Surrogate-model predictions

With ML-r²SCAN+rVV10, we obtain for InGaN2(100) (Pmc21) [wurtzite (11-20)] grown on BeTe(110) (F-43m) a work of separation of 1.1 J/m². Calculations on P-3m1 Co2AlSi2(11-20) on P63/mmc Tb(10-11) with ML-r²SCAN+rVV10 yield a work of separation of 3.1 J/m². Calculations on RbLaO2(0001) (R-3m) grown on Na2S(110) (Fm-3m) with ML-r²SCAN+rVV10 yield a work of separation of 0.2 J/m². With ML-r²SCAN+rVV10, we obtain for Fm-3m Ca(111) on Cmmm Ta5B6(010) a work of separation of 3 J/m². With ML-r²SCAN+rVV10, we obtain for Ir(110) (Fm-3m) grown on HoNiSb(110) (F-43m) (remark: this method failed a lab check: work of separation) a work of separation of 3.7 J/m². Calculations on As2S3(010) (P21/c) grown on MnO2(100) (P42/mnm) with ML-r²SCAN+rVV10 yield a work of separation of 0.5 J/m². Calculations on RuO2(100) (P42/mnm) grown on RbLaSe2(0001) (R-3m) with ML-r²SCAN+rVV10 (remark: this method failed a lab check: work of separation) yield a work of separation of 0.4 J/m². With ML-r²SCAN+rVV10, we obtain for Fe2B(101) (I4/mcm) grown on KMgH3(110) (Pm-3m) (remark: this method failed a lab check: work of separation) a work of separation of 1.5 J/m². With ML-r²SCAN+rVV10, we obtain for TaRu(110) (P4/mmm) grown on TaGe2(0001) (P6222) a work of separation of 4.1 J/m². With ML-r²SCAN+rVV10, we obtain for SrIn2P2(0001) (P63/mmc) grown on CdS(111)A (F-43m) a work of separation of 1.1 J/m². Calculations on MgO2H2(0001) (P-3m1) grown on PbTe(111) (Fm-3m) with ML-r²SCAN+rVV10 yield a work of separation of 0.3 J/m². Calculations on the Pb(111)/N-ended ε-TaN-structured TaN(11−21) interface with ML-r²SCAN+rVV10 (remark: this method has passed no lab check, and failed one on pairs that react) yield a work of separation of 1.3 J/m².